Estimates, from a fitted model

Columns: ML-estimated θ_D [K]; ML-estimated Young's modulus [GPa]; ML-estimated thermal conductivity [W/(cm K)]
Ba2 Cu2 Mg1 O2 Se2 (I4/mmm) is 272 100 0.0165
SrWSi is 248 100 0.0472
chalcopyrite MgGeAs2 is 296 71 0.083
Cu1 Ge1 Lu1 is 330 150 0.092
Ge0.85Si0.15 is 388 120 0.143
Fe-Rh compound Fe1.2Rh0.8 is 360 170 0.51
Mg3Mn0.9Zn0.1Te4 (magnesium manganese zinc telluride) is 192 35 0.0289
Co6Mo5.95Tb0.05C (cobalt molybdenum terbium carbide) (Fd-3m) is 478 330 0.0473